Estimates from a network trained on simulations for known or invented materials.

With an ML model of an optimally tuned hybrid with spin-orbit coupling, we obtain for GaMg$_2$AgS$_4$ [I$\bar{4}$2m, No. 121] a predicted band-gap energy of 4.03 eV.
With ML-HSE06, we obtain for Lu$_3$BO$_6$ [Ia$\bar{3}$, No. 206] a predicted band-gap energy of 4.82 eV.
Calculations on V$_{13}$Si$_5$WAu [P1, No. 1] with ML-HSE06 yield a predicted band-gap energy of 0.00 eV.
Calculations on Ga$_5$AgSe$_8$ [C2, No. 5] with ML-GW (G0W0 from r2SCAN) yield a predicted band-gap energy of 1.60 eV.
With ML-HSE06, we obtain for BiCuNbTa$_2$S$_9$ [Pnnm, No. 58] a predicted band-gap energy of 0.00 eV.
With ML-HSE06, we obtain for NbS$_4$ [P$\bar{1}$, No. 2] a predicted band-gap energy of 1.50 eV.
With ML-HSE06 with spin-orbit coupling, we obtain for ULa$_3$Rb$_3$S$_8$ [R$\bar{3}$m, No. 166] a predicted band-gap energy of 2.54 eV.
Calculations on MnSr$_2$Ge$_2$O$_7$ [P$\bar{4}$2$_1$m, No. 113] with ML-HSE06 yield a predicted band-gap energy of 3.43 eV.
With ML-HSE06, we obtain for GaVO$_3$F$_3$ [P$\bar{1}$, No. 2] a predicted band-gap energy of 3.24 eV.
Calculations on Ga$_2$CdBa$_7$H$_{14}$Cl$_{36}$ [C2/m, No. 12] with ML-HSE06 yield a predicted band-gap energy of 5.57 eV.
Calculations on Cr$_6$Ir$_2$O$_{21}$ [P$\bar{1}$, No. 2] with ML-GW (G0W0 from r2SCAN) yield a predicted band-gap energy of 1.21 eV.
With ML-GW (G0W0 from r2SCAN), we obtain for ScPu$_2$LuNa$_4$Se$_9$ [Cmcm, No. 63] a predicted band-gap energy of 1.44 eV.
Calculations on RuAs$_2$F [I4/mmm, No. 139] with ML-HSE06 yield a predicted band-gap energy of 0.00 eV.
Calculations on FrCHfS$_3$ [Cmcm, No. 63] with ML-HSE06 yield a predicted band-gap energy of 1.37 eV.
With ML-HSE06, we obtain for AlTiRbTe$_4$ [Cm, No. 8] a predicted band-gap energy of 0.81 eV.
With ML-HSE06, we obtain for Sc3NTe3 [P21/c] a predicted band-gap energy of 1.17 eV.